Surrogate-model predictions

zinc-blende GaAs (F-43m), complex of As at a site normally held by Ga and Zr on the Ga sublattice at nearest-neighbour separation by ML-estimated HSE06 -> association energy for As_Ga(0) + Zr_Ga(+1) → As_Ga–Zr_Ga(+1) 0.24 eV
m-ZrO2, lanthanum substituting for zirconium next to manganese in place of one zirconium atom by ML-predicted HSE06 (remark: shallow levels aren't counted) -> +3/+2 level, VBM-referenced 0.07 eV
diamond-cubic Ge, Ga_Ge-Cu_i complex by ML-HSE06 -> binding energy of the neutral pair 1.16 eV
4H-SiC, one Fe atom in an interstitial position as a nearest neighbour of one F atom in place of a host C atom by ML-predicted HSE06 (remark: shallow levels aren't counted) -> distance of the +2/+1 level below the conduction band 1.74 eV
Al2O3, Se_O-V_O pair in the +2 charge state, corundum by ML-estimated r2SCAN -> hopping barrier for long-range diffusion 3.27 eV
bulk 2H-WSe2, 1NN complex of the O-on-Se substitution with O at an interstitial site by estimated HSE06 (remark: shallow levels aren't counted) -> thermodynamic charge transition level (0/-2) from the valence band 1.26 eV
rutile SnO2, single Be atom replacing Sn paired with a single O vacancy at nearest-neighbour distance by estimated HSE06 -> binding energy associated with Be_Sn(-2) + v_O(+2) → Be_Sn–v_O(0) 2.87 eV
Cu2O, Sn(i) in charge state +2, cuprite by ML-estimated HSE06 -> migration barrier 0.7 eV
diamond, Re on C's site next to a vacancy of C by ML-predicted HSE06 (remark: shallow levels aren't counted) -> E(-1/-2) − E_VBM 5 eV
Nb, interstitially diffusing F, bcc by estimated r2SCAN -> migration energy 0.74 eV
rhombohedral LaAlO3 (R-3c), B_Al substitutional defect and an empty La lattice site on neighbouring sites by ML-estimated HSE06 (remark: shallow levels aren't counted) -> energy of the +2/+1 transition below the conduction band bottom 5.18 eV
ZnTe (F-43m), complex of an extra C atom between lattice sites and the Li-on-Zn substitution at nearest-neighbour separation by ML-estimated HSE06 -> fixed-charge binding energy (q = -2) -0.1 eV